- junction between ZnₓCd₁₋ₓSe (x = 0.5625) and ZnₓMg₁₋ₓSe (x = 0.75) on InP(110): ML-HSE06 with spin–orbit coupling (remark: this method failed a lab check) barrier height for electrons going from Zn₀.₅₆₂₅Cd₀.₄₃₇₅Se to Zn₀.₇₅Mg₀.₂₅Se 0.34 eV
- junction between AlₓGa₁₋ₓAs (x = 0.125) and magnesium telluride on GaAs(110): ML-HSE06 with spin–orbit coupling (remark: this method failed a lab check) barrier height for electrons going from Al₀.₁₂₅Ga₀.₈₇₅As to MgTe 0.25 eV
- junction between Al₀.₂₅Ga₀.₇₅As₀.₂₅Sb₀.₇₅ and GaAs₁₋ₓSbₓ (x = 0.9375) on InP(110): ML-HSE06 with spin–orbit coupling (remark: this method failed a lab check) barrier height for electrons going from Al₀.₂₅Ga₀.₇₅As₀.₂₅Sb₀.₇₅ to GaAs₀.₀₆₂₅Sb₀.₉₃₇₅ -0.10 eV
- junction between In₀.₃₇₅Al₀.₆₂₅As₀.₃₁₂₅Sb₀.₆₈₇₅ and In₀.₀₆₂₅Al₀.₂₅Ga₀.₆₈₇₅Sb on GaSb(110): ML-HSE06 with spin–orbit coupling (remark: this method failed a lab check) barrier height for electrons going from In₀.₃₇₅Al₀.₆₂₅As₀.₃₁₂₅Sb₀.₆₈₇₅ to In₀.₀₆₂₅Al₀.₂₅Ga₀.₆₈₇₅Sb -0.02 eV
- junction between AlAs₁₋ₓPₓ (x = 0.6875) and gallium arsenide on GaAs(001): ML-HSE06 with spin–orbit coupling (remark: this method failed a lab check) barrier height for electrons going from AlAs₀.₃₁₂₅P₀.₆₈₇₅ to GaAs 0.23 eV
- junction between GaAs₁₋ₓPₓ (x = 0.875) and InₓAl₁₋ₓP (x = 0.3125) on GaAs(001): ML-HSE06 with spin–orbit coupling (remark: this method failed a lab check) barrier height for electrons going from GaAs₀.₁₂₅P₀.₈₇₅ to In₀.₃₁₂₅Al₀.₆₈₇₅P -0.10 eV
- AlAs0.5Sb0.5/InAs0.4375P0.5625 on GaSb(001): ML-HSE06 with spin–orbit coupling (remark: this method failed a lab check) barrier height for electrons going from AlAs₀.₅Sb₀.₅ to InAs₀.₄₃₇₅P₀.₅₆₂₅ -0.81 eV
- Si/In0.375Al0.5625Ga0.0625As on In0.625Ga0.375P(001): ML-HSE06 with spin–orbit coupling (remark: this method failed a lab check) barrier height for electrons going from Si to In₀.₃₇₅Al₀.₅₆₂₅Ga₀.₀₆₂₅As 0.74 eV
- junction between GaP₁₋ₓSbₓ (x = 0.8125) and HgₓCd₁₋ₓS (x = 0.25) on ZnTe(001): ML-HSE06 with spin–orbit coupling (remark: this method failed a lab check) barrier height for electrons going from GaP₀.₁₈₇₅Sb₀.₈₁₂₅ to Hg₀.₂₅Cd₀.₇₅S -0.65 eV
- junction between AlAs₁₋ₓSbₓ (x = 0.375) and In₀.₀₆₂₅Al₀.₁₈₇₅Ga₀.₇₅As₀.₆₂₅P₀.₃₇₅ on InP(001): ML-HSE06 with spin–orbit coupling (remark: this method failed a lab check) barrier height for electrons going from AlAs₀.₆₂₅Sb₀.₃₇₅ to In₀.₀₆₂₅Al₀.₁₈₇₅Ga₀.₇₅As₀.₆₂₅P₀.₃₇₅ -0.29 eV
- InP0.625Sb0.375/InAs0.75Sb0.25 on GaSb(110): ML-HSE06 with spin–orbit coupling (remark: this method failed a lab check) barrier height for electrons going from InP₀.₆₂₅Sb₀.₃₇₅ to InAs₀.₇₅Sb₀.₂₅ -0.30 eV
- MgS/InAs on GaAs0.0625Sb0.9375(001): ML-HSE06 with spin–orbit coupling (remark: this method failed a lab check) barrier height for electrons going from MgS to InAs -1.36 eV